Machine-learning estimates, not calculations

## ordered Hf₀.₅Zr₀.₅O₂ (Pc), Zn–Y complex (Zn(Hf)–Y(Hf)), ordered arrangement of the alloy atoms
surrogate HSE06 results
complex binding energy for neutral defects (energy released on pairing): 0.84 eV